# ML estimates for materials that may not exist (not simulated directly)

formula & space group & method & incompressibility K [GPa] \\
\hline
Dy$_8$Zr$_3$Te$_2$Se$_{10}$O$_6$ & C2/m, no. 12 & ML-r2SCAN+rVV10 & 63 \\